## CaIn3Cu9Se12 (calcium indium copper selenide) (P-3m1)
ML-r2SCAN+rVV10 results
Debye temperature θ_D from the average phonon frequency: 263 K

## Imma SiB3(110) on R-3m Ba3P2O8(0001)
ML-r2SCAN+rVV10 with HSE06 band edges results
E_c(SiB3) - E_c(Ba3P2O8): -1.7 eV